1. CaHf0.5Ti0.5O3/Y0.5Bi0.5ScO3 on K0.5Ag0.5Ta0.75Sb0.25O3(001): an ML model of a dielectric-dependent hybrid+SOC (remark: this method failed a lab check) hole barrier from the first layer into the second -1.20 eV
2. Cd7MgTe8 (F-43m), Cd-site In (InCd): ML-HSE06 (remark: further charges may be stable) transition level above valence band (+1/0) 1.76 eV
3. Ni2CoThY3CsC9 (Pmn2_1): ML-r²SCAN shear modulus 44.3 GPa
4. interface between crystalline TiMoC2 and a-ZrO2, with 4.5 O/nm² at the interface: ML-r²SCAN (remark: a learned potential made the glass; this method failed a lab check) effective work function 3.90 eV
5. two-layer MnTe slab: ML-r²SCAN+rVV10 (remark: this method failed a lab check) work of separation 0.318 J/m²
6. TiScNa2S4 (P2/m), Ti on the Sc site (TiSc): ML-HSE06 (remark: further charges may be stable) transition level above valence band (0/-1) 1.41 eV
7. amorphous hafnium lanthanum titanium oxide (Hf0.59La0.24Ti0.17O1.88): ML-r²SCAN with HSE06's shift (remark: a learned potential made the glass; this method failed a lab check) predicted Tauc gap 4.50 eV
8. Pt4IrTi3 (I4/mmm): ML-r²SCAN bulk modulus 242 GPa
9. PrCuGe (P-6m2), neutral Pr vacancy, Pr-rich: ML-r²SCAN formation energy 4.30 eV
10. BaCsP (Pnma), temperature: 300: ML-r²SCAN mean lattice thermal conductivity with one isotope of each element at 300 K by the Boltzmann equation in r2SCAN 0.71 W/(m K)
11. amorphous phosphorus tellurium silicon strontium oxide (P0.34Te0.23Si0.22Sr0.21O1.96): ML-r²SCAN with HSE06's shift (remark: a learned potential made the glass; this method failed a lab check) predicted Tauc gap 4.37 eV
12. Al2Sr3Ge3 (Cmcm): ML-r²SCAN plasma frequency 1.38 eV
13. CuMg2F6 (Cmce), (100) surface, from the bulk band edges: ML-HSE06 ionization energy 10.36 eV
14. SnPaAgS4 (P1): ML-r²SCAN+rVV10 hole mass 0.98 m_e
15. HfMnMgS4 (C2/m): ML-r²SCAN shear modulus 26.2 GPa
16. TiCaN2 (Cmc2_1): ML-HSE06 with spin-orbit coupling where it matters, over all directions electron effective mass 0.63 electron masses
17. Cu2YO2(102) surface (I4_1/amd), from the bulk band edges: ML-r²SCAN ionization energy 4.09 eV
18. Ga3Be2Ca(110) surface (Cmcm): ML-r²SCAN surface energy 0.96 J/m²
19. BaLa4Si5O17 (P21/m), (100) surface, from the bulk band edges: ML-HSE06 ionization energy 6.99 eV
20. P4_2/mbc PdSe(001) deposited on Cc Ga2Se3(010): ML-r²SCAN+rVV10 (remark: this method failed a lab check) work of separation 0.76 J/m²
21. Hg0.125Zn0.4375Cd0.4375S0.4375Te0.5625–Hg0.5625Cd0.4375S0.75Te0.25 heterointerface, (001) orientation, at the in-plane lattice constant of ZnTe: ML-HSE06+SOC (remark: this method failed a lab check) hole barrier from the first layer into the second 0.12 eV
22. ScTiSbO6 (P312): ML-HSE06 (remark: without LO-TO splitting) highest zone-center phonon 735 cm⁻¹
23. bcc molybdenum, dilute Pd solute: ML-r²SCAN heat of solution from its element 0.95 eV
24. lanthanum (La) (P6_3/mmc), dilute Sr solute: ML-r²SCAN heat of solution from its element 0.42 eV